AgAlSe2 (space group I-42d), neutral Ag vacancy, Ag-rich; ML-r2SCAN; E_form: 0.86 eV
Ca₂B₂PN₅ (space group C2); ML-r2SCAN; E_f: -1.24 eV/atom
monolayer WS2 on TiN(110); ML-r2SCAN+rVV10 with HSE06 band edges (remark: this method failed a lab check); E_c − E_F at the interface: 0.32 eV
TaPd2Pt (space group I4/mmm), (001) surface; ML-r2SCAN; surface energy σ: 2.24 J m-2
LaTi₂MnSi₂Rh₄ (space group P6₃/m); ML-r2SCAN; shear elastic modulus: 70 GPa
amorphous Sr55Sn26Sc19 oxynitride with 19% N; ML-r2SCAN+rVV10 (remark: a learned potential made the glass); mass density (ρ): 4.85 g cm⁻³
Cu₈Ni₁₃O₃₂ (space group R32), neutral point defect V_O, under oxygen-rich conditions; ML-r2SCAN; E_form: 0.65 eV
Cu2MgSnTe4 (space group I-42m), In on Sn's site; ML-HSE06 (remark: further charges may be stable); (+1/0) charge transition level above the VBM: 0.01 eV
lanthanum metal (space group P6₃/mmc), dilute Mg impurity; ML-r2SCAN; enthalpy of solution from the pure element: -0.10 eV
ZnSnAsP (space group Cc), interstitial H, in the growth that favours it most; ML-r2SCAN with HSE06 band edges (remark: further charges may be stable); formation energy with the Fermi level at midgap: 1.52 eV
Hf₂VNi₉ (space group P4/mmm); ML-r2SCAN; r2SCAN plasma frequency: 2.23 eV
Li₂SiTe₃ (space group Cc), point defect V_Li; ML-HSE06 (remark: further charges may be stable); (0/−1) charge transition level above the VBM: 0.38 eV
Ge₃Pb₃WO₉ (101̄) (space group P2₁/c); ML-r2SCAN; valence band maximum below the vacuum level: 4.27 eV
P63/mmc AgAlO2(10-10) on Pna21 MgSiN2(010); ML-r2SCAN+rVV10 with HSE06 band edges; valence band offset (AgAlO₂ relative to MgSiN₂): -0.26 eV
cubic Mg₂GeO₄(111)/rhombohedral GeSb₂Te₄(0001) interface; ML-r2SCAN+rVV10 with HSE06 band edges; valence band offset (Mg₂GeO₄ relative to GeSb₂Te₄): -3.52 eV
Ag₂Ga₂Te₃Se (space group C2); ML-r2SCAN+rVV10 (remark: without LO-TO splitting); highest-frequency Γ mode without LO–TO splitting: 230 cm-1